Pt3Pd24Mo3Ca4 (R3m, no. 160) by ML-r2SCAN => spin polarisation of the current 2 %
AlMnTi (Amm2, no. 38) by ML-r2SCAN => spin polarisation of the current 12 %
Ga2Ru3CrMo2 (C2/m, no. 12) by ML-r2SCAN => spin polarisation of the current -1 %
MnHfP (P-62m, no. 189) by ML-r2SCAN => spin polarisation of the current -7 %
Mg5EuSb4 (P-3m1, no. 164) by ML-r2SCAN+rVV10 => spin polarisation of the current 96 %
ZrCo4Ir (F-43m) by ML-r2SCAN => spin polarisation of the current 50 %
YNi2As2 (P4/nmm) by ML-r2SCAN => spin polarisation of the current 12 %
Al4Mn5V (P4/mmm, no. 123) by ML-r2SCAN => spin polarisation of the current 59 %